According to ML-r2SCAN meta-GGA, Ba1 F5 Sb1 (C2/c) has a hole mass of 5.9 m_e.
According to an ML model of the study of adsorption in HSE06+D4 (starting from r²SCAN's structures), Mg1 Ti3 Zn6 (100) (P21/m) has an adsorption energy of OH by HSE06+D4 of -1.64 eV.
According to ML-r²SCAN+rVV10 with HSE06 band edges, the Cmcm SnSe(010)/Pnna GeAsSe(001) heterointerface has a valence offset (film less substrate) of 1.63 eV.
At the ML-r2SCAN meta-GGA level, La2CdAs2 (C2/m) shows a plasma frequency of 1.13 eV.